These calculated values have been blurred a little, so none is exact

Q: What does approximate HSE06 give for a complex of sulfur replacing oxygen and zirconium replacing hafnium in baddeleyite-type HfO2?
A: The Eb (positive if bound) for S_O•• + Zr_Hf× → (S_O-Zr_Hf)•• is -0.2 eV.